Estimates, from a fitted model

# ML-estimated bandgap [electronvolts]; ML-estimated heat conductivity [W m⁻¹ K⁻¹]
Na2Nb2CrSe11 (sodium niobium chromium selenide) 1.0 1.07
Nb2Tl2.3Na0.7AuSe12 1.0 0.58
Mg2.85Zn0.15SSe2 (Immm) 4.1 2.25
V4Cu9Br2O18 1.7 1.82
Tl0.05K0.95Pd2Br5 (thallium potassium palladium bromide) 1.6 0.91
K9Pr13S24 (potassium praseodymium sulfide) 3.2 2.24
Cu5V6S6 (copper vanadium sulfide) (C2/m) 0.56 2.36
Rb2SnBr5.12I0.88 2.2 0.466
Gd0.1Sc1.9Se3 (gadolinium scandium selenide) 1.3 1.82
BaZn2Te4Hg 1.4 0.51
Na10.6Cs0.4Cd2Sb5 1.0 0.97
CdAs2H4O4 4.0 1.50
Cs3Bi0.2Ga1.8Cl9 3.9 0.498
Na2Sn(AsSe3)2 1.6 0.71
AlCuSe1.92Fe0.08 2.5 3.12
Mg0.93Sn0.07O (magnesium tin oxide) 6.3 9.0
Cs1.8Rb0.2AgBiI2Br4 2.2 0.279
La1.9Y0.1ZnO4 (lanthanum yttrium zinc oxide) 4.5 2.32
H2SO2 5.9 1.84
Cs2AgInI6 (cesium silver indium iodide) 1.7 0.350
SbIO 2.3 1.51
KIn5Se8 1.9 1.03
MgAg2GeO4 (I-4) 2.4 1.50
Ho0.68Sb1.32O4 3.8 7.2
RuBiS (ruthenium bismuth sulfide) 0.52 6.0
Cd4Sb2Br3 1.9 0.74
Cd0.93Be0.07Te (cadmium beryllium telluride) 1.7 2.28
CoPSe3 1.4 5.2
Tm2Ti4Ni6O17 (thulium titanium nickel oxide) (P63/mmc) 2.4 2.70
Cs3CeCd3HgTe7 1.5 0.375
Te0.95Se0.05 0.36 1.30
CoPt6O13 1.4 15.1